# Predictions of a model fitted to DFT for materials that may not exist

With ML-hybrid DFT (HSE06), we obtain for a Ga_{Ge} center in tetragonal KGe (I4_1/acd) (remark: further charges may be stable) an E(0/1−) - E_VBM of 0.7 eV.

With ML-DFT (r2SCAN), we obtain for the NiAs/AlGaSb2(110) metal-semiconductor junction an interfacial energy per unit area (γ_int) of 0.6 J/m2.

Calculations on hexagonal YCo6As4 (P-6m2) with ML-DFT (r2SCAN) yield a compression modulus of 154 GPa.

With ML-DFT (r2SCAN), we obtain for the (011) triclinic KCoO2 surface (P1) an E_surf of 0.4 J/m2.

With ML-DFT (r2SCAN), we obtain for the (107) tetragonal Na5La2 surface (I4/mmm) an E_surf of 0.4 J/m2.

Calculations on monoclinic NaAmSnO4 (P2_1/m) with ML-hybrid DFT (HSE06) yield a predicted bandgap energy of 2.5 eV.

With ML-hybrid DFT (HSE06), we obtain for orthorhombic CaNdAlO4 (Cmmm) (remark: 4f levels left out) a predicted bandgap energy of 4.6 eV.

Calculations on a Nb_{Ga} center in monoclinic Al3ZnGaP4Se (P2_1) (defect formation energy minimized over growth conditions) with ML-r2SCAN with HSE06 band edges (remark: further charges may be stable) yield an E_form (EF at midgap) of 2.3 eV.

With ML-DFT (r2SCAN), we obtain for cubic Ni2Cu11 (I-43m) an intrinsic resistivity at 300 K of 3.9 micro-ohm cm.

With ML-DFT (r2SCAN), we obtain for the (10-14) rhombohedral CaAl2As2 surface (R-3m) (from the bulk band edges) an ionization potential (IP) of 3.3 eV.

Calculations on orthorhombic Ag2Au7Ga2 (Immm) with ML-DFT (r2SCAN) yield a predicted bandgap energy of 0.0 eV.

With ML-DFT (r2SCAN), we obtain for orthorhombic K3AlF6 (Immm) an electron effective mass m* of 0.6 mₑ.

With ML-r2SCAN+rVV10, we obtain for monolayer GeS on HfSiS an unrelaxed W_sep of 0.3 J/m2.

With ML-r2SCAN+rVV10, we obtain for Tb2O2Se (P-3m1) an average LTC at 300 K excluding isotope scattering, from r2SCAN Boltzmann transport calculations of 17 W m-1 K-1.

Calculations on face-centered cubic Pd(110) on a hexagonal Sr3GaN3(0001) substrate with ML-r2SCAN+rVV10 with HSE06 band edges (remark: this method failed a lab check) yield an electron injection barrier of -0.1 eV.

With ML-hybrid DFT (HSE06), we obtain for rhombohedral BaMg2BeH8 (R32) a high-frequency dielectric constant of 3.7.

Calculations on hexagonal BiAlS3 (P6_1) with ML-DFT (r2SCAN) yield a high-frequency dielectric constant of 6.6.

With ML-r2SCAN+rVV10 with HSE06 band edges, we obtain for a hexagonal CaP(10-10)/cubic ZnS(110) stack a VBO (CaP − ZnS) of 1.8 eV.

Calculations on the Pt(001)–MoO2(−101) (tugarinovite type) interface with ML-r2SCAN+rVV10 (remark: this method failed a lab check) yield a W_sep of 1.6 J/m2.

Calculations on orthorhombic Tm2MnGeO7 (Pna2_1) with ML-DFT (r2SCAN) yield an electron effective mass m* of 3 mₑ.

With ML-r2SCAN+U, we obtain for Rb3Ba2W2O8(AsO4) (P21/m) (remark: without LO-TO splitting) a maximum zone-center phonon frequency (no LO-TO splitting) of 964 1/cm.

With ML-RPBE, we obtain for the (20-1) monoclinic Eu2MnSi2 surface (C2/m) a hydrogen adsorption energy calculated with the RPBE functional of -0.2 eV.

With ML-r2SCAN+rVV10 and HSE06, we obtain for orthorhombic Rb2ZnCl4 (Cmce) an εs of 6.5.

With ML-DFT (r2SCAN), we obtain for tetragonal Ba5Sr2Sn2As4 (I4/mmm) (remark: without LO-TO splitting) a maximum zone-center phonon frequency (no LO-TO splitting) of 201 1/cm.

With ML-r2SCAN+rVV10, we obtain for K3Ce2PuSe6 (C2/m) a predicted bandgap energy of 0.6 eV.

Calculations on an In0.0625Al0.4375Ga0.5As/InAlAs (In content 25%) heterostructure grown on Ge(110) with ML-HSE06 with spin–orbit coupling (remark: this method failed a lab check) yield a VBO (In0.0625Al0.4375Ga0.5As − In0.25Al0.75As) of 0.1 eV.

Calculations on triclinic Ag5Au4Sb (P-1) with ML-DFT (r2SCAN) yield a plasma energy of 5.6 eV.

With ML-r2SCAN+rVV10 with HSE06 band edges, we obtain for Pr on Hg's site in HgCdTe2 (P-4m2) (in the growth that favours it most) (remark: further charges may be stable) an E_form (EF at midgap) of 1.2 eV.

Calculations on an AgNbO3/Ba0.5Ca0.5HfO3 heterostructure grown on KTaO3(001) with an ML model of a dielectric-dependent hybrid with spin–orbit coupling (remark: this method failed a lab check) yield a CBO (Ba0.5Ca0.5HfO3 − AgNbO3) of 2.6 eV.

Calculations on cubic CaYTh2Ge4 (F-43m) with ML-DFT (r2SCAN) yield an intrinsic resistivity at 300 K of 86 micro-ohm cm.

With ML-r2SCAN+rVV10, we obtain for amorphous (P2O5)0.72(Ta2O5)0.28 (remark: a learned potential made the glass) a formation energy per atom (E_form) of -2.4 eV atom⁻¹.

With ML-r2SCAN+rVV10, we obtain for the (01-12) rhombohedral SnSe surface (R3m) (from the bulk band edges) an ionization potential (IP) of 4.2 eV.